A fitted model's guesses for known or invented materials (not first-principles results)

Q: What does ML-r2SCAN give for GaYAc2O6 [P2_1/c] (temperature: 300)?
A: The mean lattice thermal conductivity with one isotope of each element at 300 K by the Boltzmann equation in r2SCAN is 2.95 W/(m K).